Estimates from a network trained on simulations

With ML-HSE06, we obtain for Mg2HfO2(BO3) (Pbam) an electronic permittivity of 3.63.
Calculations on BaTeO3 (P21/m) with ML-r2SCAN yield an electronic permittivity of 3.69.
With ML-r2SCAN, we obtain for V3CdP3SO19 (No. 63) an electronic permittivity of 3.67.
Calculations on Rb3Bi2CuSe5 (No. 13) with ML-r2SCAN yield an electronic permittivity by r2SCAN of 7.65.
Calculations on BaVTeO6 (No. 163) with ML-r²SCAN and HSE06 yield an electronic permittivity of 3.60.
With ML-r2SCAN, we obtain for Rb2GaSiTe2Se2 (No. 1) an electronic permittivity by r2SCAN of 4.74.
With ML-HSEsol, we obtain for Tl2SBr4 (No. 139) an electronic permittivity of 4.43.
Calculations on Sr4Ca2Be6Zn3H30 (No. 12) with ML-r2SCAN yield an electronic permittivity by r2SCAN of 3.61.
Calculations on Sr3Al3As5 (No. 2) with ML-r2SCAN yield an electronic permittivity by r2SCAN of 8.00.
Calculations on InTaCl3 (I4/mmm) with ML-r2SCAN yield an electronic permittivity of 5.80.
Calculations on C10H18O2 (No. 5) with ML-r2SCAN yield an electronic permittivity by r2SCAN of 2.41.
With ML-r2SCAN, we obtain for zinc indium telluride (ZnIn2Te4) (No. 82) an electronic permittivity by r2SCAN of 8.6.
With ML-r²SCAN and r²SCAN+rVV10, we obtain for Ba2BAlSe5 (No. 36) an electronic permittivity of 5.51.
Calculations on Ba2SiO4 (Pnma) with ML-HSE06 yield an electronic permittivity of 3.22.
Calculations on Sr2Pd3O5 (No. 65) with ML-HSE06 yield an electronic permittivity of 5.74.
With ML-HSE06, we obtain for Ca6RuN5 (No. 63) an electronic permittivity of 5.58.
Calculations on Sr(FO3)2·H2O (C2/c) with ML-HSE06 yield an electronic permittivity of 2.22.
With ML-r²SCAN and r²SCAN+rVV10, we obtain for Sr4As2O (No. 139) an electronic permittivity of 6.70.
With ML-r2SCAN, we obtain for CaPdGeO5 (No. 15) an electronic permittivity by r2SCAN of 7.01.
Calculations on BeSnN2 (No. 33) with ML-r2SCAN yield an electronic permittivity of 6.03.
Calculations on Li4BiO5 (No. 2) with ML-HSE06 yield an electronic permittivity of 3.84.
With ML-r2SCAN, we obtain for Ba9Ca4NpW3N17 (No. 19) an electronic permittivity by r2SCAN of 5.60.
With ML-HSE06, we obtain for Ba12Hf3In4Pt3O30 (No. 18) an electronic permittivity of 4.20.
Calculations on AcZnF5 (No. 15) with ML-HSE06 yield an electronic permittivity of 2.15.